Machine-learning estimates, not calculations

When the nearest-neighbour pair of Li at an interstitial site and one Nb atom in place of a host Ga atom in alpha-GaN is calculated with surrogate HSE06, the binding energy associated with Nb_Ga(+2) + Li_i(+1) → Nb_Ga–Li_i(+3) is -0.79 eV.